Predictions of a model fitted to DFT for known or invented materials (not simulated directly):

ML-r2SCAN meta-GGA run on Ca5Al4F22 (P63) finished: F_vib(298 K) = 32 meV/atom
ML-r2SCAN+rVV10 run on BaLaAgSe3 (Cmcm) finished: F_vib(298 K) = -56 meV/atom
ML-r2SCAN meta-GGA run on Li7La11Ga6O29 (P63/mmc) finished: F_vib(298 K) = 30 meV/atom
ML-r2SCAN+U run on Ga14FeBO18 (P-1) finished: F_vib(298 K) = 41 meV/atom